Learned estimates of DFT results for materials that may not exist (not simulated directly):

## Ag2InScTe4 [P2_1, monoclinic]
ML-r2SCAN + spin-orbit coupling results
spin-splitting parameter α of the conduction band: 0.1996 eV Å

## Mg30MnFeO32 [Pmmm, orthorhombic], temperature: 300 K
ML-r2SCAN+U results
lattice thermal conductivity along [001]: 29.2 W/(m·K)

## Ga5SiSb3Te [Pm, monoclinic]
ML-HSE06 results
estimated electronic band gap Eg with SOC included: 0.76 eV

## Li3VTe4 [P-43m, cubic]
ML-HSE06 results
estimated smallest direct gap including spin–orbit coupling (SOC): 1.66 eV

## C11F13Cl2N3OPd [P-1, triclinic]
ML-HSE06 results
estimated lowest direct bandgap: 3.62 eV

## ZnRuWO6 [C2], at 300 K
ML-r²SCAN results
heat-capacity-weighted phonon–phonon linewidth in per cent of frequency: 2.48

## NbBi2O6 [C2/m, monoclinic]
ML-r2SCAN+D4 results
density of states at the Fermi level: 0.221 per eV per atom

## Ni4Zn3Sn [Pmmn, orthorhombic]
ML-r²SCAN results
volumetric mass density: 8.99 g/cc

## Cu3In4 [C2/m]
ML-r²SCAN results
ε″ (interband, 5 eV): 3.69

## La2Zn3In6 [P-62m, hexagonal]
ML-r²SCAN results
C13: 36 GPa

## ordered RbAl0.5Ga0.5H4 [P4_2/m, tetragonal]
ML-r²SCAN results
phonon free energy at 600 K: 38 meV atom⁻¹

## V2CoAu [P4/mmm, tetragonal]
ML-r²SCAN results
reflectance at a wavelength of 550 nm: 58.5 %